Within ML-r²SCAN with HSE06 band edges, the Va_O defect in TlVO(MoO4)2 (P2_12_12_1, no. 19) (Δμ at the growth limit of lowest defect ΔH_f) (remark: further charges may be stable) is found to have a defect formation energy at mid-gap of -0.2 eV.
Within ML-HSE06, CaLa7Mn8O24 (Pm, no. 6) is found to have a predicted band gap of 0.0 eV.
P on S's site in Be2TeS (I-42d) was studied in ML-r²SCAN with HSE06 band edges (remark: further charges may be stable), where its acceptor ionization energy (0/-1) equals 0.8 eV.
amorphous Si68N12C8O12 at 1.943 g/cm³ was studied in ML-r²SCAN+rVV10 (remark: a learned potential made the glass), where its formation energy equals -0.3 eV/atom.